| formula | symmetry | system | method | remark | result |
|---|---|---|---|---|---|
| amorphous In40Si26Se34 | - | - | ML-r²SCAN+D3 | a learned potential made the glass | ΔE_f -0.36 eV atom⁻¹ |
| (107)-oriented lead bismuth oxyiodide surface | I4mm, no. 107 | from the bulk band edges | ML-DFT-HSE06 | - | ionisation energy 6.07 eV |
| NaTaₓNb₁₋ₓO₃ (x = 0.25)–lanthanum scandate heterointerface on a (001) GdScO₃ substrate | - | - | an ML model of a dielectric-dependent hybrid with spin–orbit coupling | this method failed a lab check | barrier height for holes going from NaTa₀.₂₅Nb₀.₇₅O₃ to LaScO₃ 0.02 eV |
| MgCr₃O(AsO₄)₃ | Fm3̄m, no. 225 | - | ML-r²SCAN+U | - | predicted energy band gap 1.84 eV |
| Fm-3m Na2Te(110) on F-43m InSb(110) | - | - | ML-r²SCAN+rVV10 with HSE06 band edges | - | barrier height for holes going from Na₂Te to InSb -1.59 eV |
| Sc2S3 | R-3c | (0001) surface | ML-DFT-r2SCAN | - | ionisation energy 7.45 eV |
| Ir3Pb on amorphous HfSiO4 with 7 O/nm² between them | - | - | ML-DFT-r2SCAN | a learned potential made the glass; this method failed a lab check | EWF 5.46 eV |
| Cu3Au(111) on Sc2O3(110) (bixbyite structure) | - | - | ML-r²SCAN+rVV10 with HSE06 band edges | - | n-type Schottky barrier 2.53 eV |
| (001)-oriented Rh₄Ni₃ surface | Immm, no. 71 | - | ML-DFT-r2SCAN | - | E_vac − E_F 4.68 eV |
| β-Al0.75In0.5Ga0.75O3/β-AlGaO3 on β-Ga2O3(010) | - | - | an ML model of a dielectric-dependent hybrid with spin–orbit coupling | this method failed a lab check | barrier height for holes going from β-Al₀.₇₅In₀.₅Ga₀.₇₅O₃ to β-AlGaO₃ 0.05 eV |
| SbCrSnO6 | P42nm | - | ML-r²SCAN+U | without LO-TO splitting | maximum zone-center phonon frequency (no LO-TO splitting) 790 1/cm |
| a-Ta–Ti–W–Hf–O (20.7 at.% Ta, 5 at.% Ti, 2 at.% W, 1.5 at.% Hf and 70.8 at.% O) | - | - | ML-r²SCAN+rVV10 | a learned potential made the glass | density 6.97 g/cc |
| MoSSe monolayer (S side down) contacted by antimony(0001) | - | - | ML-r²SCAN+rVV10 | - | unrelaxed work of separation W_sep 0.26 J/m^2 |
| Pd₃B on a boron arsenide (001) substrate | - | - | ML-r²SCAN with HSE06 band edges | this method failed a lab check | n-type Schottky barrier 1.42 eV |
| K₂Rb₃TlFe₆Se₁₂ | Pna2₁, no. 33 | - | ML-DFT-HSE06 | - | predicted energy band gap 2.12 eV |
| amorphous WAsSb alloy (atomic ratio W:As:Sb = 65:28:7) | - | - | ML-r²SCAN+rVV10 | a learned potential made the glass | energy of formation 0.29 eV atom⁻¹ |
| Y₄UAl₄Co₃Ge₆ | Cm, no. 8 | - | ML-r²SCAN, quasi-harmonic to first order | - | direction-averaged linear expansion coefficient α_L(300 K) computed with the r2SCAN functional 11.2 ×10⁻⁶ K⁻¹ |
| amorphous Ge28As4S35Te33 | - | - | ML-r²SCAN+D3 | a learned potential made the glass | ΔE_f -0.10 eV atom⁻¹ |
| Na3LiHf2Se6 | F-43m | - | ML-DFT-HSE06 | - | predicted energy band gap 2.22 eV |
| Pnma SrZnO2(100) on Fd-3m Si(110), fit 2 | - | - | ML-r²SCAN+rVV10 with HSE06 band edges | - | barrier height for holes going from SrZnO₂ to Si -1.65 eV |
| In₀.₄₃₇₅Al₀.₃₇₅Ga₀.₁₈₇₅As₀.₉₃₇₅P₀.₀₆₂₅–ZnₓMg₁₋ₓSe (x = 0.4375) heterointerface on a (001) InP substrate | - | - | ML-HSE06 with spin–orbit coupling | this method failed a lab check | barrier height for electrons going from In₀.₄₃₇₅Al₀.₃₇₅Ga₀.₁₈₇₅As₀.₉₃₇₅P₀.₀₆₂₅ to Zn₀.₄₃₇₅Mg₀.₅₆₂₅Se 0.38 eV |
| Mg₂GaCuN₂Cl₂ | P3, no. 143 | - | ML-DFT-HSE06 | - | predicted energy band gap 2.12 eV |
| BaScO₃ | Pm3̄m, no. 221 | neutral O vacancy (VO), μ_O at the O-rich limit | ML-DFT-r2SCAN | - | E_f -0.37 eV |
| film of SrN₆(001) (Fddd) on nickel oxide (100) (Fm3̄m) | - | - | ML-r²SCAN+rVV10 with HSE06 band edges | - | barrier height for holes going from SrN₆ to NiO -1.42 eV |